Surrogate-model predictions

Task: estimate the ML-r2SCAN+rVV10 result for Mo₃Si(100) on MgWO₄(010) (remark: this method failed a lab check: work of separation).
Answer: work of separation 1.28 J/m²

Task: estimate the ML-r2SCAN+rVV10 result for Hf₃Si₂(100) on CdO(100) (remark: this method failed a lab check: work of separation).
Answer: work of separation 3.15 J/m²

Q: What does ML-r2SCAN+rVV10 give for Cd(0001) on Pt₂B(101̄0)?
A: The work of separation is 2.06 J/m².

Q: What does ML-r2SCAN+rVV10 give for cubic TaN(100) on CaAg(111)?
A: The work of separation is 1.58 J/m².

Q: What does ML-r2SCAN+rVV10 give for P-62m Pt2Ge(11-21) on Fd-3m SrPd2(111)?
A: The work of separation is 2.49 J/m².

Q: What does ML-r2SCAN+rVV10 give for Ag(111) on Y2SiO5(−111) (X2 oxyorthosilicate structure) (remark: this method failed a lab check: a work of adhesion's change between two substrates)?
A: The work of separation is 0.8 J/m².

Task: estimate the ML-r2SCAN+rVV10 result for TmAu(111) on NiSi₂(111).
Answer: work of separation 2.67 J/m²

Task: estimate the ML-r2SCAN+rVV10 result for Ni₂Si(100) on SiTe₂(101̄0).
Answer: work of separation 2.68 J/m²

Task: estimate the ML-r2SCAN+rVV10 result for Tl(0001) on SnO2(101) (rutile structure) (remark: this method failed a lab check: a work of adhesion's change between two substrates).
Answer: work of separation 1.13 J/m²

Q: What does ML-r2SCAN+rVV10 give for P63/mmc Sr(10-11) on Fm-3m Ag(100)?
A: The work of separation is 1.55 J/m².

Task: estimate the ML-r2SCAN+rVV10 result for Ru₅Si₃(010) on Al(100).
Answer: work of separation 3.75 J/m²

Task: estimate the ML-r2SCAN+rVV10 result for P63/mmc NiAs(10-10) on Cmm2 V2MoO8(010) (remark: this method failed a lab check: work of separation).
Answer: work of separation 0.82 J/m²

Task: estimate the ML-r2SCAN+rVV10 result for P-6m2 ZrTe(10-10) on P-1 Mg2V2O7(001) (remark: this method failed a lab check: work of separation).
Answer: work of separation 0.37 J/m²

Task: estimate the ML-r2SCAN+rVV10 result for HfH₂(112) on MgWO₄(010) (remark: this method failed a lab check: work of separation).
Answer: work of separation 1.61 J/m²

Task: estimate the ML-r2SCAN+rVV10 result for AlB2-type YSi₂(112̄0) on Ge(111) (remark: this method failed a lab check: work of separation).
Answer: work of separation 1.49 J/m²

Q: What does ML-r2SCAN+rVV10 give for Al(100) on TaN(101̄1) [P6̄m2]?
A: The work of separation is 3.58 J/m².